Surrogate-model predictions

## R-3m PdCoO2(01-15) on R-3m RbSmS2(0001)
ML-estimated r2SCAN+rVV10 results
remark: this method failed a lab check: work of separation
work of separation: 0.67 J/m²